{"compound": "Ti2CCl2/1L-BiOBr junction", "method": "ML-r2SCAN+rVV10 with HSE06 band edges", "remark": "this method failed a lab check", "electron barrier [eV]": -0.09}